Formula & Symmetry & Functional & Remark & R2SCAN gap with the coupling [eV] \\
\hline
SrUO2(SeO3)2 & I4mm & ML-r2SCAN with spin–orbit coupling & - & 2.09 \\
TaTi3Ge7O22 & P31m & ML-r2SCAN with spin–orbit coupling & - & 0.38 \\
InSnS3 & P-31m & ML-r2SCAN with spin–orbit coupling & - & 0.95 \\
NdYAg2SnBr9 & P-1 & ML-r2SCAN with spin–orbit coupling & 4f levels left out & 1.89 \\
BaSnTeSe & R-3c & ML-r2SCAN with spin–orbit coupling & - & 1.05 \\
CaTiO3 & P4mm & ML-r2SCAN with spin–orbit coupling & - & 2.45 \\
C2Cu4N5NaO6 & C2/c & ML-r2SCAN with spin–orbit coupling & - & 1.12 \\
Ag2SI4 & I4/m & ML-r2SCAN with spin–orbit coupling & - & 1.37 \\
K2Hg2Te2S & C2/m & ML-r2SCAN with spin–orbit coupling & - & 0.68 \\
C12Li10N2 & Pc & ML-r2SCAN with spin–orbit coupling & - & 1.73 \\
Hg6HfS8 & Fm-3m & ML-r2SCAN with spin–orbit coupling & - & 0.64 \\
MgZn3S4 & P-43m & ML-r2SCAN with spin–orbit coupling & - & 2.95 \\
NiGeO3 & P63/mmc & ML-r2SCAN with spin–orbit coupling & - & 1.98 \\
LaYSe2F2 & R-3m & ML-r2SCAN with spin–orbit coupling & - & 2.14 \\
CsRbY4Si2Se11 & Cmme & ML-r2SCAN with spin–orbit coupling & - & 1.99 \\
Ge2SiAs3 & C2/m & ML-r2SCAN with spin–orbit coupling & - & 0.78 \\